Estimates, from a fitted model

Columns: ML-estimated Debye θ [K]; ML-estimated temperature of fusion [K]
SrLa$_{2}$NiO$_{5}$ = 361 2191
Ca$_{0.62}$Zn$_{0.38}$Os$_{4}$O$_{12}$ = 384 1488
MnFeNi [No. 225] = 390 1488
Hf$_{0.11}$Ta$_{0.89}$ = 244 2981
BaK2Se4Sn = 170 1207
Nb$_{3}$V = 280 2186
Na$_{3}$NdP$_{2}$ [No. 164] = 341 1324
ScCu$_{4}$Al$_{8}$ = 492 1257
Na$_{2}$PdN$_{2}$Cl$_{2}$O$_{4}$ = 222 558
Al1.96Ga0.04SiO5 = 839 1930
LaPt$_{2}$B$_{2}$ = 258 1889
Pt2Sb = 201 1429
LiCu$_{3}$Ir$_{4}$O$_{12}$ = 392 1410
KSiB$_{5}$O$_{11}$F = 560 1069
ZrCdFe$_{4}$ [No. 216] = 382 1579
Ag$_{2}$Pd$_{3}$O = 228 1260